At the ML-r2SCAN level, La3N2Se in Cmm2 shows a bulk resistivity at room temperature of 76 μΩ cm.
At the ML-r2SCAN level, TiCu3In2 in P63/mmc shows a bulk resistivity at room temperature of 41.5 μΩ cm.